Machine-learning estimates, not calculations

Crystal & Method & Remark & Work of separation [J/m²] \\
\hline
monoclinic MoO$_{2}$ (10-1) on a cubic CoSi$_{2}$ (110) substrate & ML-estimated r2SCAN+rVV10 & - & 2 \\
cubic ZrRu (110) on a body-centered tetragonal In (101) substrate & ML-estimated r2SCAN+rVV10 & - & 2.6 \\
hexagonal V$_{2}$AlC (0001) on a rhombohedral Sr$_{2}$NI (10-14) substrate & ML-estimated r2SCAN+rVV10 & this method failed a lab check: work of separation & 1.1 \\
rhombohedral KLaTe$_{2}$ (01-12) on an orthorhombic SrCaSi (001) substrate & ML-estimated r2SCAN+rVV10 & - & 0.7 \\
hexagonal Nb$_{5}$N$_{6}$ (0001) on a CsCl-type NdHg (111) substrate & ML-estimated r2SCAN+rVV10 & - & 2.8 \\
cubic BaZrO$_{3}$ (100) on a tetragonal Ba$_{2}$PbO$_{4}$ (001) substrate & ML-estimated r2SCAN+rVV10 & - & 2.7 \\
β′-TaRu (101) on a trigonal CaMg$_{2}$Bi$_{2}$ (10-11) substrate & ML-estimated r2SCAN+rVV10 & this method failed a lab check: work of separation & 1.7 \\
bcc Nb (110) on a hexagonal BaAg$_{5}$ (10-10) substrate & ML-estimated r2SCAN+rVV10 & - & 2.5 \\